Surrogate-model predictions

ML-HSE06 run on quartz (SiO2) (P3221), nearest-neighbor pair of a Be atom at an interstitial site and S in place of one O atom finished: binding energy (positive if they attract) (between neutral defects) = 0.35 eV
estimated HSE06 run on beta-Si3N4 (P63/m), beryllium in place of one silicon atom paired with a sulfur atom occupying a nitrogen site finished: binding energy (positive if they attract) (Be_Si(0) + S_N(+1) → Be_Si–S_N(+1)) = 1.82 eV
ML-predicted HSE06 run on GaSb, Mo on Ga moving with a neighbouring V_Ga, q = +2, zinc-blende finished: migration energy = 1.84 eV
ML-predicted HSE06 run on wurtzite GaN, complex of Cu on the Ga site and a Ge atom occupying a Ga site (remark: shallow levels aren't counted) finished: transition level above valence band (0/-1) = 1.34 eV